Machine-learning estimates, not calculations

ML-predicted r2SCAN+rVV10 gives an orthorhombic Zr₃AlN(001)/tetragonal Y₂BiO₂(101) stack an interfacial work of separation of 1.8 J/m^2.
ML-predicted r2SCAN+rVV10 predicts that a hexagonal Tm(101̄1)/orthorhombic NiSi(111) stack has an interfacial work of separation of 3.7 J/m^2.
ML-predicted r2SCAN+rVV10 gives an orthorhombic Ti₆Ge₅(011)/hcp Tl(0001) stack an interfacial work of separation of 1.7 J/m^2.
ML-predicted r2SCAN+rVV10 predicts that an orthorhombic TiSi(110)/B2 VTc(110) stack has an interfacial work of separation of 4.4 J/m^2.
ML-predicted r2SCAN+rVV10 predicts that Fm-3m Ag(100) on P4mm BaTiO3(110) (remark: this method failed a lab check: work of separation) has an interfacial work of separation of 0.8 J/m^2.
ML-predicted r2SCAN+rVV10 gives a cubic HoTl(100)/hexagonal Zn(0001) stack an interfacial work of separation of 2.1 J/m^2.
ML-predicted r2SCAN+rVV10 gives an AlB2-type YSi₂(101̄0)/cubic YSe(100) stack an interfacial work of separation of 1.6 J/m^2.
ML-predicted r2SCAN+rVV10 gives a hexagonal Pd₂Si(101̄0)/rhombohedral SbI₃(101̄1) stack (remark: this method failed a lab check: work of separation) an interfacial work of separation of 1.1 J/m^2.
ML-predicted r2SCAN+rVV10 predicts that Sc(0001)/Ru-terminated RuSi(111) (remark: this method has passed no lab check, and failed one on pairs that react) has an interfacial work of separation of 4.3 J/m^2.
ML-predicted r2SCAN+rVV10 gives a SiC(111)A (F4̄3m)/rhombohedral Ba₂BiSbO₆(0001) stack an interfacial work of separation of 2.7 J/m^2.
ML-predicted r2SCAN+rVV10 predicts that a cubic Laves phase PrPt₂(100)/cubic LiCl(100) stack (remark: this method failed a lab check: work of separation) has an interfacial work of separation of 0.6 J/m^2.
ML-predicted r2SCAN+rVV10 gives an orthorhombic AuSn₄(110)/α-Ti₂Se(110) stack an interfacial work of separation of 2.4 J/m^2.